formula & space group & method & remark & result \\
\hline
P63/mmc Er(10-10) on P42/nmc ZrO2(001), fit 2 & - & ML-r²SCAN+rVV10 with HSE06 band edges & this method failed a lab check; 4f levels left out & electron barrier 0.80 eV \\
Bi$_{3}$Se$_{2}$Cl(111) surface & Cmmm, #65 & ML-r²SCAN+rVV10 & - & surface energy 0.26 J/m2 \\
MgSb$_{2}$Pd$_{5}$RuRh$_{4}$ & R3m, #160 & ML-DFT-r2SCAN & - & bulk modulus 188 GPa \\
Nb$_{5}$P$_{3}$(10$\bar{1}$0) surface & P6$_{3}$/mcm, #193 & ML-DFT-r2SCAN & - & work function 4.37 eV \\
PtCu2Au5 & P4/mmm & ML-revTPSS & - & predicted band gap 0.00 eV \\
Al$_{3}$LaTe$_{6}$ & P4/ncc, #130 & ML-r²SCAN+rVV10 & - & energy of formation -0.86 eV/atom \\
Pt3Si on diamond(111) & - & ML-r²SCAN with HSE06 band edges & this method failed a lab check & electron barrier 4.43 eV \\
Hf2InSb3 & P-4m2 & ML-DFT-r2SCAN & - & shear modulus 53 GPa \\